A fitted model's guesses for possibly hypothetical materials (not first-principles results)

When DyNaO2 in No. 141 is calculated with ML-DFT (r2SCAN), the absolute infrared intensity of the most intense band is 1160 km/mol.